ML estimates for materials that may not exist (not first-principles results).

[ML-r2SCAN] As₁₂Ge₈P₄PdZn₇ [P1, no. 1]: predicted band-gap energy = 0.00 eV
[ML-r2SCAN+rVV10 with HSE06 band edges] Ti₃O(10-10)/AlN(0001)A stack (remark: this method failed a lab check): E_c − E_F at the interface = 2.29 eV
[ML-r2SCAN] Ga₂InSc₃Te₁₁ [R3, no. 146]: predicted band-gap energy = 0.75 eV
[ML-r2SCAN] crystalline Ag on amorphous SiO2 (remark: a learned potential made the glass; this method failed a lab check): EWF = 4.13 eV